Surrogate-model predictions

With surrogate HSE06, we obtain for migration of the tantalum interstitial in bixbyite scandium oxide (3+ charge state) a migration barrier of 2.14 eV.
Calculations on the fluorine–vacancy pair moving on the carbon sublattice in 3C-silicon carbide (1- charge state) with surrogate r2SCAN yield a migration barrier of 4 eV.
Calculations on the fluorine–vacancy pair moving on the tellurium sublattice in zinc-blende cadmium telluride (1- charge state) with ML-r2SCAN yield a migration barrier of 1.92 eV.
Calculations on the aluminum–vacancy pair moving on the zinc sublattice in zinc-blende ZnS (1- charge state) with surrogate HSE06 yield a migration barrier of 1.64 eV.
Calculations on P migration by the interstitial mechanism in AlN (P63mc) (wurtzite, charge +3) with estimated r2SCAN yield a migration barrier of 1.56 eV.
With surrogate HSE06, we obtain for migration of the rhenium interstitial in θ-alumina (3+ charge state) a migration barrier of 1.62 eV.
Calculations on S migration by the interstitial mechanism in ZrO2 (P42/nmc) (tetragonal, charge 0) with surrogate r2SCAN yield a migration barrier of 0.92 eV.
With ML-predicted r2SCAN, we obtain for migration of the helium interstitial in zinc-blende aluminum arsenide (neutral charge state) a migration barrier of 0.82 eV.
Calculations on migration of the carbon interstitial in orthorhombic disilicon dinitride oxide (4+ charge state) with ML-r2SCAN yield a migration barrier of 1.78 eV.
Calculations on migration of the silver interstitial in polar orthorhombic hafnium oxide (2+ charge state) with ML-r2SCAN yield a migration barrier of 1.75 eV.
Calculations on the fluorine–vacancy pair moving on the phosphorus sublattice in zinc-blende gallium phosphide (1+ charge state) with estimated r2SCAN yield a migration barrier of 2.55 eV.
With estimated r2SCAN, we obtain for migration of the rhenium interstitial in hexagonal lanthanum oxide (1- charge state) a migration barrier of 1.52 eV.
With ML-predicted r2SCAN, we obtain for O migration by the vacancy mechanism in YF3 (Pnma) (orthorhombic, on F's site, paired with a vacancy of F, charge +2) a migration barrier of 0.61 eV.
Calculations on migration of the sulfur interstitial in wurtzite beryllium oxide (2+ charge state) with surrogate r2SCAN yield a migration barrier of 1.78 eV.
Calculations on migration of the silver interstitial in zinc-blende indium phosphide (2+ charge state) with surrogate HSE06 yield a migration barrier of 0.67 eV.
Calculations on the palladium–vacancy pair moving on the silicon sublattice in C54 titanium disilicide with ML-r2SCAN yield a migration barrier of 1.24 eV.